# Approximate values from a learned model for known or invented materials (not calculations)

1. interface of YAlxIn1−xO3 (x = 0.25) with PbHfO3, strained to LaInO3 (001): an ML model of a dielectric-dependent hybrid + SOC (remark: this method failed a lab check) band offset VBM(YAl0.25In0.75O3) − VBM(PbHfO3) -0.68 eV
2. BaTiO3/LaScO3 on NdGaO3(001): an ML model of a dielectric-dependent hybrid + SOC (remark: this method failed a lab check) band offset VBM(BaTiO3) − VBM(LaScO3) 0.17 eV
3. interface of β-Al0.75In0.5Ga0.75O3 with β-AlInxGa1−xO3 (x = 0.25), strained to β-Al0.25Ga1.75O3 (001): an ML model of a dielectric-dependent hybrid + SOC (remark: this method failed a lab check) band offset VBM(β-Al0.75In0.5Ga0.75O3) − VBM(β-AlIn0.25Ga0.75O3) 0.27 eV
4. interface of BaHfxTi1−xO3 (x = 0.75) with CaTiO3, strained to SrTiO3 (001): an ML model of a dielectric-dependent hybrid + SOC (remark: this method failed a lab check) band offset VBM(BaHf0.75Ti0.25O3) − VBM(CaTiO3) -0.25 eV
5. LaGa0.75Sc0.25O3/Ba0.5Ca0.5ZrO3 on GdScO3(001): an ML model of a dielectric-dependent hybrid + SOC (remark: this method failed a lab check) band offset VBM(LaGa0.75Sc0.25O3) − VBM(Ba0.5Ca0.5ZrO3) 0.48 eV
6. interface of LaScO3 with Ba0.5Pb0.5Zr0.5Sn0.5O3, strained to KNbO3 (001): an ML model of a dielectric-dependent hybrid + SOC (remark: this method failed a lab check) band offset VBM(LaScO3) − VBM(Ba0.5Pb0.5Zr0.5Sn0.5O3) -0.26 eV
7. interface of BaHfxSn1−xO3 (x = 0.5) with BaZrxHf1−xO3 (x = 0.75), strained to KTaO3 (001): an ML model of a dielectric-dependent hybrid + SOC (remark: this method failed a lab check) band offset VBM(BaHf0.5Sn0.5O3) − VBM(BaZr0.75Hf0.25O3) -0.12 eV
8. interface of SrSnxTi1−xO3 (x = 0.25) with KTaO3, strained to LSAT (001): an ML model of a dielectric-dependent hybrid + SOC (remark: this method failed a lab check) band offset VBM(SrSn0.25Ti0.75O3) − VBM(KTaO3) 0.23 eV